Estimated by a model fitted to DFT

ML-estimated HSE06 gives the Cu-Na pair (Cu_i–Na_i) in monoclinic HfO2 (P2_1/c, #14) an association energy (Cu_i (q = -1) + Na_i (q = -1) → (Cu_i-Na_i) (q = -2), positive = bound) of 0.33 eV.
ML-estimated HSE06 predicts that the Fe-Na pair (Fe_i–Na_i) in 3C-SiC (F-43m, #216) (remark: shallow levels aren't counted) has a (3+/2+) charge transition level above the VBM of 0.03 eV.